Machine-learning estimates (not calculations):

formula	theory	shortest distance across [Å]
R-3m Bi3Se4(0001) on Pm-3m LaCd(111)	ML-r²SCAN+rVV10	2.75